Surrogate-model predictions

| crystal | case | functional | result |
|---|---|---|---|
| 4H-SiC | Pd_C substitution beside a B atom occupying a Si site | ML-HSE06 | charge-neutral pair binding energy 3.1 eV |
| m-HfO2 | Hf occupying one O site next to one Lu atom in place of a host Hf atom | surrogate HSE06 | binding energy (attraction positive) for Hf_O(+2) + Lu_Hf(-1) → Hf_O–Lu_Hf(+1) 1 eV |